Surrogate-model predictions

ML-r²SCAN+rVV10 predicts that the SnSe2(0001) (P-3m1)/Si2N2O(010) (Cmc21) interface has a work of separation of 0.37 J/m2.
ML-r²SCAN+rVV10 gives F-43m NbFeSb(100) on I4/mmm Ba2SnO4(001) a work of separation of 1.42 J/m2.
ML-r²SCAN+rVV10 predicts that the TaSe3(001) (P21/m)/HfO2(100) (P42/nmc) interface (remark: this method failed a lab check: work of separation) has a work of separation of 0.52 J/m2.
ML-r²SCAN+rVV10 gives P-421c Pd4Se(001) on I41/a CaZnF4(001) (remark: this method failed a lab check: work of separation) a work of separation of 0.67 J/m2.